Estimates for ideal, clean interfaces

[ML-predicted r2SCAN+rVV10] AlB2-type YSi₂(101̄1) grown on cubic FeRh(111): work of separation = 2.97 J/m²
[ML-predicted r2SCAN+rVV10] tetragonal GeO₂(101) grown on cubic K₂O(111): work of separation = 0.63 J/m²
[ML-predicted r2SCAN+rVV10] cubic YPt₃(110) grown on trigonal CaMg₂Sb₂(0001) (remark: this method failed a lab check: work of separation): work of separation = 2.86 J/m²
[ML-predicted r2SCAN+rVV10] C15 HfMo₂(110) grown on pyrochlore La₂Zr₂O₇(110) (remark: this method failed a lab check: work of separation): work of separation = 1.49 J/m²
[ML-predicted r2SCAN+rVV10] tetragonal Ta₃B₂(111) grown on tetragonal CdSiAs₂(110) (remark: this method failed a lab check: work of separation): work of separation = 2.77 J/m²
[ML-predicted r2SCAN+rVV10] pyrochlore Bi₂Ir₂O₇(110) grown on tetragonal ZrS(001): work of separation = 1.9 J/m²
[ML-predicted r2SCAN+rVV10] Pm-3m TmMg(110) on Fm-3m LaMg3(110): work of separation = 2.02 J/m²
[ML-predicted r2SCAN+rVV10] orthorhombic CaTi₂O₄(001) grown on orthorhombic Mg₂SiO₄(100) (remark: this method failed a lab check: work of separation): work of separation = 2.19 J/m²
[ML-predicted r2SCAN+rVV10] P-3m1 ZrTe2(0001) on P6/mmm YGa2(0001): work of separation = 2.27 J/m²
[ML-predicted r2SCAN+rVV10] TiSi₂(001) [Cmcm] grown on tetragonal GeO₂(110) (remark: this method failed a lab check: work of separation): work of separation = 1.41 J/m²
[ML-predicted r2SCAN+rVV10] orthorhombic Ti₆Ge₅(011) grown on rhombohedral Y₂C(0001): work of separation = 2.43 J/m²
[ML-predicted r2SCAN+rVV10] orthorhombic Mo₂C(010) grown on PuBr3-type DyCl₃(010) (remark: this method failed a lab check: work of separation): work of separation = 1 J/m²
[ML-predicted r2SCAN+rVV10] cubic LuRh₂(111) grown on trigonal La₂O₃(0001) (remark: this method failed a lab check: work of separation): work of separation = 1.49 J/m²
[ML-predicted r2SCAN+rVV10] Fm-3m Cu(111) on Pnma HfSi(001): work of separation = 2.86 J/m²
[ML-predicted r2SCAN+rVV10] hexagonal PtSn(101̄0) grown on cubic Ir(100): work of separation = 3.34 J/m²
[ML-predicted r2SCAN+rVV10] trigonal GaPO₄(101̄0) grown on trigonal SiO₂(101̄0): work of separation = 2.47 J/m²